Surrogate-model predictions for real and hypothetical materials:

We ran ML-r²SCAN on the neutral Va_V defect in VSi (vanadium silicide) [Pm-3m, No. 221] (V-rich conditions) and found that its E_f is 0.72 eV.

We ran ML-r²SCAN on Ba3Ra2Cu10O15 [P21] and found that its average linear thermal expansion coefficient at 300 K is 11.8 10⁻⁶/K.

We ran ML-HSE on K2Cu4O3 (potassium copper oxide) [I4/mmm, No. 139] and found that its estimated bandgap is 2.66 eV.

We ran ML-r²SCAN on Ni2Hg2BPt17 [Cmcm, No. 63] and found that its ΔE_f is -0.05 eV per atom.

When Sc2Hf3CaBr15F5 [P-3m1, No. 164] is calculated with ML-r²SCAN, the effective mass (holes) is 2.44 m_0.

We ran ML-r²SCAN on intermetallic Nb5Pt [Cmmm, No. 65] and found that its plasma energy is 4.93 eV.

When amorphous Si62Ti22Ta16 oxide is calculated with ML-r²SCAN (remark: a learned potential made the glass), the static dielectric constant is 7.15.

When GaAsP (P content 12.5%)/MgSSe (Se content 6.25%) (substrate: GaAs(001)) is calculated with ML-HSE06 + spin-orbit coupling (remark: this method failed a lab check), the valence-band offset (GaAs0.875P0.125 minus MgS0.9375Se0.0625) is 2.39 eV.

When the (010) face of magnesium orthotitanate [P2_1/c, No. 14] (from the bulk band edges) is calculated with ML-HSE, the ionization potential (IP) is 7.88 eV.

We ran ML-r2SCAN with HSE06 band edges on Mg3La on BAs(001) (remark: this method failed a lab check) and found that its electron injection barrier is 1.12 eV.

We ran ML-r²SCAN on an isolated Rh solute atom in manganese [Fm-3m, No. 225] and found that its solution enthalpy referenced to the pure solute element is -0.94 eV.

We ran ML-r²SCAN on the (10-1) face of Mn5Al2Si3 (manganese aluminum silicide) [P2_1, No. 4] and found that its surface energy per unit area is 1.69 J m-2.